# Learned estimates of DFT results for known or invented materials (not simulated directly)

formula  theory  remark  result
cubic AlAs(110)/tetragonal SnO(001) heterointerface  ML-r2SCAN+rVV10 with HSE06 band edges  -  valence band step from SnO to AlAs -0.55 eV
Fm-3m RbCl(100) on F-43m InP(110)  ML-r2SCAN+rVV10 with HSE06 band edges  -  valence band step from InP to RbCl -2.84 eV
rhombohedral Sb₂Te₃(0001)/BeS₂(112) (I4/mcm) heterointerface  ML-r2SCAN+rVV10 with HSE06 band edges  -  valence band step from BeS₂ to Sb₂Te₃ 0.81 eV
cubic AlP(110)/spinel ZnRh₂O₄(110) heterointerface  ML-r2SCAN+rVV10 with HSE06 band edges  -  valence band step from ZnRh₂O₄ to AlP 0.43 eV
F-43m TaRuSb(100) on F-43m GaP(100)  ML-r2SCAN+rVV10 with HSE06 band edges  -  valence band step from GaP to TaRuSb 0.12 eV
cubic BP(110)/rhombohedral RbTbS₂(101̄4) heterointerface, fit 2  ML-r2SCAN+rVV10 with HSE06 band edges  4f levels left out  valence band step from RbTbS₂ to BP 0.73 eV
cubic LiCl(100)/trigonal SrMg₂N₂(0001) heterointerface  ML-r2SCAN+rVV10 with HSE06 band edges  -  valence band step from SrMg₂N₂ to LiCl -3.62 eV
hexagonal WS₂(0001)/rhombohedral GeTe(112̄0) heterointerface  ML-r2SCAN+rVV10 with HSE06 band edges  -  valence band step from GeTe to WS₂ -0.66 eV
orthorhombic InS(101)/rhombohedral Bi₂Te₂S(0001) heterointerface  ML-r2SCAN+rVV10 with HSE06 band edges  -  valence band step from Bi₂Te₂S to InS 0.01 eV
P-3m1 La2O2Se(01-11) on Pm-3m KHgF3(100), fit 2  ML-r2SCAN+rVV10 with HSE06 band edges  -  valence band step from KHgF₃ to La₂O₂Se 1.73 eV
R-3m GeSb2Te4(0001) on Fm-3m KCl(100)  ML-r2SCAN+rVV10 with HSE06 band edges  -  valence band step from KCl to GeSb₂Te₄ 2.72 eV
tetragonal CaMoO₄(101)/rhombohedral MgCN₂(011̄2) heterointerface  ML-r2SCAN+rVV10 with HSE06 band edges  -  valence band step from MgCN₂ to CaMoO₄ -1.72 eV
rhombohedral Sb₂Te₃(0001)/α-GaGeTe(0001) heterointerface  ML-r2SCAN+rVV10 with HSE06 band edges  -  valence band step from GaGeTe to Sb₂Te₃ -0.04 eV
I41/amd TiO2(112) on P42/mnm GeO2(100)  ML-r2SCAN+rVV10 with HSE06 band edges  -  valence band step from GeO₂ to TiO₂ 0.10 eV
cubic CaO(100)/β-TeO₃(011̄2) heterointerface  ML-r2SCAN+rVV10 with HSE06 band edges  -  valence band step from TeO₃ to CaO 2.33 eV
tetragonal K₂HgO₂(001)/orthorhombic BaNb₂O₆(010) heterointerface  ML-r2SCAN+rVV10 with HSE06 band edges  -  valence band step from BaNb₂O₆ to K₂HgO₂ 1.73 eV